| Compound | Symmetry | Functional | Estimated lowest direct bandgap including spin-orbit interaction [eV] |
|---|---|---|---|
| ordered TiNiSn₀.₅Si₀.₅ | Pm | ML-r2SCAN | 0.6 |